Machine-learning estimates, not calculations

baddeleyite-type HfO2, nearest-neighbour configuration of one Cu atom in an interstitial position and the Al-on-Hf substitution
functional: ML-estimated HSE06
binding energy of the complex formed via Al_Hf(-1) + Cu_i(+2) → Al_Hf–Cu_i(+1): 1.53 eV